These calculated values have been blurred a little, so none is exact

Formula	Symmetry	Case	Functional	Binding energy (positive if they attract) (Al_Hf(-1) + Sc_Hf(-1) → Al_Hf–Sc_Hf(-2)) [eV]
monoclinic HfO2	P21/c	substitutional Al on the Hf sublattice paired with Sc at a Hf site	approximate HSE06	0.38